## monoclinic YTiBO5 (space group No. 4), (1 0 1) surface, from the bulk band edges
ML-HSE06 results
ionisation energy: 7.83 eV

## CuScSe2 (space group R3m), (11-20) surface, from the bulk band edges
ML-r²SCAN results
ionisation energy: 4.87 eV

## monoclinic BaAs2O6 (space group No. 15), (0 1 0) surface, from the bulk band edges
ML-r²SCAN results
ionisation energy: 8.03 eV

## ZnBeTe2 (space group I-42d), (101) surface, from the bulk band edges
ML-r2SCAN+rVV10 results
ionisation energy: 5.57 eV

## cubic Sr3ScP3 (space group No. 198), (1 0 0) surface, from the bulk band edges
ML-HSE06 results
ionisation energy: 3.82 eV

## trigonal SrMg5P4 (space group No. 164), (0001) surface, from the bulk band edges
ML-r²SCAN results
ionisation energy: 3.90 eV

## Ca12ScAlN10 (space group P63/mcm), (10-12) surface, from the bulk band edges
ML-r²SCAN results
ionisation energy: 2.54 eV

## triclinic BaRa2Sc12Te21 (space group No. 2), (0 2 1) surface, from the bulk band edges
ML-r²SCAN results
ionisation energy: 4.88 eV

## triclinic CrSrMoO7 (space group No. 2), (0 1 1) surface, from the bulk band edges
ML-r2SCAN+U results
ionisation energy: 8.10 eV

## orthorhombic MgTa2O5 (space group No. 36), (0 1 0) surface, from the bulk band edges
ML-r²SCAN results
ionisation energy: 3.96 eV

## Ca3La3Sn2GeTe3As7 (space group P-1), (001) surface, from the bulk band edges
ML-r2SCAN+rVV10 results
ionisation energy: 4.86 eV

## rhombohedral Fe6CrO12 (space group No. 148), (41-50) surface, from the bulk band edges
ML-HSE06 results
ionisation energy: 7.58 eV

## ReO3-type aluminum fluoride, (1 1 0) surface, from the bulk band edges
ML-HSE06 results
ionisation energy: 12.06 eV

## cubic CaMg3O4 (space group No. 223), (1 0 0) surface, from the bulk band edges
ML-HSE06 results
ionisation energy: 5.15 eV

## BiAlO3 (space group Pna21), (100) surface, from the bulk band edges
ML-r²SCAN results
ionisation energy: 6.47 eV

## tetragonal CdSiTe3 (space group No. 136), (2 1 2) surface, from the bulk band edges
ML-r2SCAN+rVV10 results
ionisation energy: 5.42 eV

## rhombohedral ordered Sn0.5Ge0.5Se (space group No. 160), (11-20) surface, from the bulk band edges
ML-r²SCAN results
ionisation energy: 4.55 eV

## Gd3Mg2TaSnO11 (space group P-1), (-112) surface, from the bulk band edges
ML-HSE06 results
ionisation energy: 7.74 eV

## hexagonal SrSb2O(BO3)2 (space group No. 176), (10-10) surface, from the bulk band edges
ML-HSE06 results
ionisation energy: 6.70 eV

## monoclinic RbK(OH)2 (space group No. 4), (1 3 0) surface, from the bulk band edges
ML-HSE06 results
ionisation energy: 4.69 eV

## rhombohedral cesium calcium hydride (space group No. 166), (11-26) surface, from the bulk band edges
ML-r²SCAN results
ionisation energy: 4.25 eV

## rhombohedral NaLi4Mg3H11 (space group No. 166), (10-11) surface, from the bulk band edges
ML-HSE06 results
ionisation energy: 5.35 eV

## triclinic ScAsSe2S2 (space group No. 2), (0 0 1) surface, from the bulk band edges
ML-r2SCAN+rVV10 results
ionisation energy: 6.39 eV

## monoclinic C15H18ClF2NO (space group No. 5), (0 2 1) surface, from the bulk band edges
ML-r2SCAN+rVV10 results
ionisation energy: 5.87 eV

## triclinic Sr2Te(S4)(OH)6·6H2O (space group No. 2), (0 1 0) surface, from the bulk band edges
ML-r2SCAN+rVV10 results
ionisation energy: 5.63 eV

## InGa5O8F2 (space group C2/m), (001) surface, from the bulk band edges
ML-HSE06 results
ionisation energy: 10.01 eV

## triclinic strontium manganese pyrophosphate (space group No. 2), (1 -1 1) surface, from the bulk band edges
ML-r2SCAN+U results
ionisation energy: 6.60 eV

## tetragonal CaMg14VO16 (space group No. 123), (1 1 1) surface, from the bulk band edges
ML-HSE06 results
ionisation energy: 3.15 eV

## orthorhombic SrPRuO6 (space group No. 62), (2 1 0) surface, from the bulk band edges
ML-r2SCAN+U results
ionisation energy: 6.61 eV

## AlNO4 (space group P-1), (101) surface, from the bulk band edges
ML-HSE06 results
ionisation energy: 9.11 eV

## orthorhombic HfCoGeO5 (space group No. 44), (1 1 0) surface, from the bulk band edges
ML-HSE06 results
ionisation energy: 7.07 eV

## monoclinic AgBiO2 (space group No. 12), (1 0 0) surface, from the bulk band edges
ML-HSE06 results
ionisation energy: 5.39 eV